ML estimates for possibly hypothetical materials

[ML-r2SCAN+rVV10] As10H8ClCuB2S (P-1, no. 2): effective mass of a hole (m*h) = 2.92 m_e